Machine-learning estimates, not calculations

ZrPtGe(100) [Pnma] on top of MoB2(10-14) [R-3m] by estimated r2SCAN+rVV10 → ideal work of separation (W_sep) 3.41 J m-2